ML-r2SCAN with HSE06 band edges predicts that the AlGaN₂(10-10)/CoSn₂ interface (remark: this method failed a lab check) has an n-type SBH of 1.99 eV.